Provenance: each value below was estimated by a machine-learned model emulating the named method, and none was calculated or measured. Some random noise has been added.

Surrogate HSE06 puts the association energy (energy released on pairing, with all species neutral) for a single P atom replacing Ge paired with Co at a site normally held by Ge at nearest-neighbour distance in germanium at 1.3 eV.
The surrogate HSE06 result for the binding energy (cost of moving the two defects far apart, all species neutral) of the V_Zn defect and the Sc_Zn substitutional defect in adjacent positions in the ZnTe lattice is 2.1 eV.
In surrogate r2SCAN+rVV10, the relaxed interfacial work of separation associated with Ta(110) in contact with rock salt-type MgO(110) across an interface containing a sheet density of 9.2e14 N atoms per cm² (remark: this method failed a lab check: a work of adhesion's change between two substrates) is about 1.7 J/m2.
The surrogate r2SCAN+rVV10 functional places the relaxed separation work (lower of the values for leaving the impurity on the film or on the substrate) for Al3Sc(111)/WSi2(001) (molybdenum disilicide structure) with Cl at an areal density of 13.4 nm^-2 between film and substrate (remark: this method has passed no lab check, and failed one on pairs that react) at about 1.4 J/m².
The table lists the surrogate r2SCAN bulk-to-interface transfer energy (dopant energy at the best interface site minus that in the semiconductor) for a single H interstitial at the boundary between Si(001) and a film of Nb3Ge (remark: an idealized interface) as -2.13 eV.
The predicted interface segregation energy (referenced to the dopant inside the semiconductor, negative if the best interface site attracts it) for the S_Si substitutional defect at the boundary between Si(001) and a film of amorphous AlO1.29N0.14 (remark: an idealized interface; a learned potential made the glass), using surrogate r2SCAN, is -0.4 eV.
For the pair binding strength (energy by which the neutral pair lies below its separate neutral constituents) of Br occupying one O site paired with an interstitial Cl atom at nearest-neighbour distance in ZnO (P63mc), surrogate HSE06 yields about 1.76 eV.
Using surrogate r2SCAN, we find that the interface segregation energy (referenced to the dopant inside the semiconductor, negative if the best interface site attracts it) for an extra Mo atom between lattice sites at the buried interface of ScSi-covered Si(111) (remark: an idealized interface) is about -1.48 eV.
Question: For a defect pair in bulk 2H-WS2 with Sb on the W sublattice next to the Ru interstitial (remark: all defects neutral), what is the binding energy in surrogate HSE06? Answer: 1.46 eV.
The surrogate HSE06 value of the binding energy (cost of moving the two defects far apart, all species neutral) for substitutional Fe on the Ge site immediately neighbouring the Nb_Ge substitutional defect in SiGe is 1.5 eV.
Within the surrogate HSE06 approximation, the binding energy (cost of moving the two defects far apart, all species neutral) for a complex of substitutional Pd on the Ga site and the H_i defect at nearest-neighbour separation in zinc-blende GaSb takes the value 1.2 eV.
Surrogate r2SCAN interfacial work of separation (both surfaces relaxed, impurity retained by the one that binds it more strongly) for rock salt-type LiF(110) covered first with N impurities at 7.5e14 cm⁻² and then with In(101) (remark: not checked against measurements): about 0.6 J/m².
Here the interface segregation energy (lowest-energy interface site minus semiconductor bulk site) for Mo at an interstitial site where amorphous Ta0.8Zr0.2O2.4 meets SiGe3(001) (remark: an idealized interface; a learned potential made the glass) is given by surrogate r2SCAN as -0.4 eV.
Surrogate r2SCAN puts the energy of segregation (dopant at the optimal interface site minus dopant in the semiconductor) for a single C atom replacing Si at the interface that Si(110) forms with Cr3Ga (relaxed from COD 1524415) (remark: an idealized interface) at -0.5 eV.
Note on C on a host lattice site sitting between the Yb (fcc) film and the SiGe(110) surface (remark: an idealized interface): interface segregation energy (lowest-energy interface site minus semiconductor bulk site) with surrogate r2SCAN is about -0.9 eV.
